ML-r2SCAN meta-GGA gives a (102̄)-oriented surface of Sn₄Sc₆O₁₇ (P2/c) a surface energy γ of 1.3 J/m². ML-r2SCAN meta-GGA predicts that a (221)-oriented surface of Sn₄Pt₅Zr₄ (P4̄3m) has a surface energy γ of 1.7 J/m².